According to ML-r2SCAN, the a-Al2O3–SnPb interface (remark: a learned potential made the glass; this method failed a lab check) has an EWF of 4.19 eV.